Estimated by a model fitted to DFT

formula  symmetry  system  theory  migration barrier [eV]
rutile germanium dioxide  No. 136  S_i diffusion, doubly positive  surrogate r2SCAN  1.61
hexagonal lanthanum oxide  No. 164  Ta_i diffusion, triply positive  ML-predicted r2SCAN  1.81
SiC  F-43m  Cd migration by the vacancy mechanism, 3C, on C's site, paired with a vacancy of C, charge 0  ML-estimated HSE06  5.65